Compound & Space group & Functional & Elastic constant (C12) [GPa] \\
\hline
LaAg3Ir2 & Cmmm & ML-r²SCAN & 94 \\
GaYZn$_3$O$_6$ & No. 160 & ML-r²SCAN & 135 \\
Tb6Tl2TeS9O3 & C2 & ML-r²SCAN & 41 \\
Pt$_2$Pd & No. 148 & ML-r²SCAN & 206 \\
Pd$_2$Ni$_3$CrY$_3$ & No. 44 & ML-r²SCAN & 83 \\
In$_3$O$_4$H & No. 9 & ML-r²SCAN & 102 \\
PtPdFe$_4$ & No. 216 & ML-r²SCAN & 152 \\
Cu3CdSbS5 & Pmn21 & ML-r2SCAN+rVV10 & 56 \\
Sr$_2$La$_{13}$ & No. 2 & ML-r²SCAN & 12 \\
Au$_9$Co$_{10}$Fe$_5$ & No. 65 & ML-r²SCAN & 138 \\
W$_3$Te & No. 2 & ML-r²SCAN & 66 \\
ZnBaGeSe$_4$ & No. 40 & ML-r2SCAN+rVV10 & 20 \\